Machine-learning estimates, not calculations

At the ML-HSE level, As on Si's site next to interstitial Be in diamond cubic Si [Fd-3m] shows a binding energy (positive if they attract) (As_Si(+1) + Be_i(0) → As_Si–Be_i(+1)) of 0.29 eV.